ML estimates for possibly hypothetical materials:

ML-r²SCAN run on PaAl2Ge in P4/mmm finished: net spin moment = 0.000 μ_B/atom
ML-r²SCAN run on CaSi3 in I41/amd finished: net spin moment = 0.000 μ_B/atom
ML-r²SCAN run on Nb4MoS4 in I4/m finished: net spin moment = 0.000 μ_B/atom
ML-r²SCAN run on In2Si in P-3 finished: net spin moment = 0.000 μ_B/atom
ML-r²SCAN run on Ti3RuIr in Ama2 finished: net spin moment = 0.000 μ_B/atom
ML-r²SCAN run on Br16Zn8Si7O28(AsO4) in P1 finished: net spin moment = 0.006 μ_B/atom
ML-r2SCAN+U run on Cu2CrO4 in Fd-3m finished: net spin moment = 0.186 μ_B/atom
ML-r²SCAN run on Y16Ir7Ge8 in Pm finished: net spin moment = 0.001 μ_B/atom